These calculated values have been blurred a little, so none is exact

| compound | space group | system | theory | remark | result |
|---|---|---|---|---|---|
| monoclinic Ga2O3 | - | Ti_Ga-V_O pair | approximate HSE06 | - | binding energy (positive if they attract) (Fermi level at mid-gap) -0.81 eV |
| monoclinic ZrO2 | P21/c | La on Zr's site next to interstitial F | approximate HSE06 | F_i can rearrange into a lower defect | energy released by the reaction La_Zr(-1) + F_i(-1) → La_Zr–F_i(-2) 0.64 eV |
| wurtzite GaN | P63mc | nearest-neighbor pair of a manganese atom occupying a gallium site and calcium substituting for gallium | approximate HSE06 | - | complex binding energy for total charge 0 0.89 eV |
| wurtzite AlN | - | Be on Al's site next to a vacancy of Al | approximate HSE06 | Be_Al–v_Al can rearrange into a lower defect; v_Al can rearrange into a lower defect | binding energy of the pair in charge state 0 0.83 eV |
| fluorite CaF2 | - | H_i-H_i pair | approximate HSE06 | - | binding energy (positive if they attract) (H_i(-1) + H_i(+1) → H_i–H_i(0)) 3.82 eV |
| sinoite (Si2N2O) | - | Al_Si substitutional defect paired with the P_Si substitutional defect at nearest-neighbour distance | approximate HSE06 | - | pair binding energy (Al_Si(-1) + P_Si(-1) → Al_Si–P_Si(-2)) -0.77 eV |
| α-Al2O3 | - | Zr_Al substitutional defect immediately neighbouring the Ca_Al substitutional defect | approximate HSE06 | - | binding energy (positive if they attract) (Fermi level at the valence band's top) 0.14 eV |
| baddeleyite-type HfO2 | - | In in place of one Hf atom next to an extra, interstitial H atom | approximate HSE06 | - | binding energy in the neutral charge state 5.36 eV |
| hafnon, HfSiO4 | - | vacant O site beside an O vacancy | approximate HSE06 | - | energy released by the reaction v_O(0) + v_O(+1) → v_O–v_O(+1) 1.29 eV |
| hexagonal La2O3 | - | nearest-neighbour pair of F substituting for O and the N-on-O substitution | approximate HSE06 | - | binding energy associated with F_O(+1) + N_O(-1) → F_O–N_O(0) 0.28 eV |
| diamond-cubic Ge | - | extra O atom between lattice sites next to an interstitial F atom | approximate HSE06 | - | binding energy (positive if they attract) (F_i(-1) + O_i(0) → F_i–O_i(-1)) 0.43 eV |
| 4H-SiC | - | nearest-neighbour configuration of the C vacancy and Ga occupying one Si site | approximate HSE06 | - | binding energy of the complex formed via Ga_Si(-1) + v_C(+2) → Ga_Si–v_C(+1) 2 eV |
| CuAu-type InGaAs2 | - | S_As-Sn_In pair, an ordered alloy | approximate HSE06 | - | binding energy with the Fermi level at mid-gap -0.81 eV |
| bixbyite Sc2O3 | - | complex of substitutional magnesium on the scandium sublattice and a Mg_Sc substitution | approximate HSE06 | the host may rearrange around Mg_Sc–Mg_Sc(+2); the host may rearrange around Mg_Sc(+1) | binding energy (positive if they attract) (Mg_Sc(+1) + Mg_Sc(+1) → Mg_Sc–Mg_Sc(+2)) 0.95 eV |
| cubic ZnS | - | Cl substituting for S and H at an interstitial site side by side | approximate HSE06 | - | binding energy (positive if they attract) (between neutral defects) 2.77 eV |
| diamond (C) | - | Al at a site normally held by C next to substitutional O on the C site | approximate HSE06 | - | binding energy associated with Al_C(-1) + O_C(0) → Al_C–O_C(-1) 3.08 eV |